Estimated by a model fitted to DFT

We ran ML-estimated r2SCAN+rVV10 on Os(0001) on W2B(101) (CuAl2 structure) (remark: this method has passed no lab check, and failed one on pairs that react) and found that its W$_{sep}$ is 5.68 J m-2.
When Pt$_{3}$Sn(111)/graphite-structured C(0001) is calculated with ML-estimated r2SCAN+rVV10 (remark: this method failed its lab check), the W$_{sep}$ is 0.44 J m-2.
We ran ML-estimated r2SCAN+rVV10 on CoPt(100) [P4/mmm] on top of ScSi(001) [Cmcm] and found that its W$_{sep}$ is 4.11 J m-2.
When ZnSnF$_{6}$(01$\bar{1}$2) [R$\bar{3}$] on top of CaPdF$_{6}$(01$\bar{1}$2) [R$\bar{3}$] is calculated with ML-estimated r2SCAN+rVV10, the W$_{sep}$ is 0.88 J m-2.
When Pm-3m ErMg(100) on Fm-3m RbCl(100) is calculated with ML-estimated r2SCAN+rVV10 (remark: this method failed a lab check: work of separation), the W$_{sep}$ is 0.35 J m-2.
We ran ML-estimated r2SCAN+rVV10 on Fm-3m ThN(100) on I4/mcm Mo5Ge3(110) and found that its W$_{sep}$ is 2.54 J m-2.
We ran ML-estimated r2SCAN+rVV10 on P4/nmm LaCuOS(001) on P-3m1 MgBr2(0001) and found that its W$_{sep}$ is 0.33 J m-2.
We ran ML-estimated r2SCAN+rVV10 on SrZrO$_{3}$(001) [Pnma] on top of ZrS$_{3}$(001) [P2$_{1}$/m] and found that its W$_{sep}$ is 0.4 J m-2.
When CrB$_{4}$(100) [Pnnm] on top of MnPd(001) [P4/mmm] is calculated with ML-estimated r2SCAN+rVV10, the W$_{sep}$ is 5.36 J m-2.
We ran ML-estimated r2SCAN+rVV10 on Tl(0001) on LiF(001) (rock salt structure) (remark: this method failed a lab check: a work of adhesion's change between two substrates) and found that its W$_{sep}$ is 0.29 J m-2.
When AgMg(110)/Zr-terminated Zr$_{2}$SnC(0001) is calculated with ML-estimated r2SCAN+rVV10 (remark: this method has passed no lab check, and failed one on pairs that react), the W$_{sep}$ is 2.72 J m-2.
When TiSi(110) [Pnma] on top of TaC(100) [Fm$\bar{3}$m] is calculated with ML-estimated r2SCAN+rVV10, the W$_{sep}$ is 1.75 J m-2.
When SrMg(100) [Pm$\bar{3}$m] on top of GeTe(11$\bar{2}$0) [R3m] is calculated with ML-estimated r2SCAN+rVV10 (remark: this method failed a lab check: work of separation), the W$_{sep}$ is 1.51 J m-2.
We ran ML-estimated r2SCAN+rVV10 on TiO(201) [C2/m] on top of Rb$_{2}$HgO$_{2}$(001) [I4/mmm] (remark: this method failed a lab check: work of separation) and found that its W$_{sep}$ is 1.26 J m-2.
When P4/mmm CuAu(101) on R-3m AgScO2(01-12) is calculated with ML-estimated r2SCAN+rVV10 (remark: this method failed a lab check: work of separation), the W$_{sep}$ is 1.1 J m-2.
We ran ML-estimated r2SCAN+rVV10 on MgPd(111) [Pm$\bar{3}$m] on top of TaN(11$\bar{2}$0) [P$\bar{6}$m2] and found that its W$_{sep}$ is 3.06 J m-2.
We ran ML-estimated r2SCAN+rVV10 on SrGa$_{4}$(103) [I4/mmm] on top of Ir(111) [Fm$\bar{3}$m] and found that its W$_{sep}$ is 3.26 J m-2.
When TiTc(111) [Pm$\bar{3}$m] on top of K$_{2}$Se$_{3}$(110) [Cmc2$_{1}$] is calculated with ML-estimated r2SCAN+rVV10 (remark: this method failed a lab check: work of separation), the W$_{sep}$ is 3.08 J m-2.
When LuVO$_{4}$(100) [I4$_{1}$/amd] on top of Zr$_{3}$GeO$_{8}$(101) [I$\bar{4}$2m] is calculated with ML-estimated r2SCAN+rVV10, the W$_{sep}$ is 1.22 J m-2.
When TiAl(101) [P4/mmm] on top of TaSi$_{2}$(0001) [P6$_{4}$22] is calculated with ML-estimated r2SCAN+rVV10, the W$_{sep}$ is 4.41 J m-2.
When P6/mmm YGa2(11-20) on P63/mmc Ta2AlC(0001) is calculated with ML-estimated r2SCAN+rVV10, the W$_{sep}$ is 3.76 J m-2.
We ran ML-estimated r2SCAN+rVV10 on CuS$_{2}$(100) [Pa$\bar{3}$] on top of Cr(100) [Im$\bar{3}$m] and found that its W$_{sep}$ is 4.35 J m-2.
When SrCl$_{2}$(110) [Fm$\bar{3}$m] on top of RbErS$_{2}$(10$\bar{1}$4) [R$\bar{3}$m] is calculated with ML-estimated r2SCAN+rVV10, the W$_{sep}$ is 0.51 J m-2.
We ran ML-estimated r2SCAN+rVV10 on Ti$_{3}$Ge(110) [I$\bar{4}$] on top of HfSiS(001) [P4/nmm] and found that its W$_{sep}$ is 1.81 J m-2.
When CuSe$_{2}$(101) [Pnnm] on top of RuAl(100) [Pm$\bar{3}$m] is calculated with ML-estimated r2SCAN+rVV10, the W$_{sep}$ is 4.05 J m-2.
We ran ML-estimated r2SCAN+rVV10 on F-43m ZnTe(110) on R-3m RbTmO2(0001) and found that its W$_{sep}$ is 0.23 J m-2.
When NbSb$_{2}$(10$\bar{1}$) [C2/m] on top of Pt$_{3}$Si(110) [C2/m] is calculated with ML-estimated r2SCAN+rVV10, the W$_{sep}$ is 1.91 J m-2.
When Ta$_{2}$N(10$\bar{1}$0) [P$\bar{3}$1m] on top of Fe$_{3}$Al$_{2}$Si$_{4}$(010) [Cmcm] is calculated with ML-estimated r2SCAN+rVV10, the W$_{sep}$ is 3.42 J m-2.
When TiGa$_{3}$(001) [I4/mmm] on top of MgIn$_{2}$S$_{4}$(100) [Fd$\bar{3}$m] is calculated with ML-estimated r2SCAN+rVV10 (remark: this method failed a lab check: work of separation), the W$_{sep}$ is 1.64 J m-2.
We ran ML-estimated r2SCAN+rVV10 on W$_{2}$C(111) [Pbcn] on top of RhSi(110) [P2$_{1}$3] and found that its W$_{sep}$ is 3.83 J m-2.
We ran ML-estimated r2SCAN+rVV10 on FeNi$_{3}$(111) [Pm$\bar{3}$m] on top of NbN(10$\bar{1}$0) [P$\bar{6}$m2] and found that its W$_{sep}$ is 3.01 J m-2.
We ran ML-estimated r2SCAN+rVV10 on Ta$_{5}$Si$_{3}$(110) [I4/mcm] on top of Mo$_{2}$C(010) [Pbcn] and found that its W$_{sep}$ is 5.8 J m-2.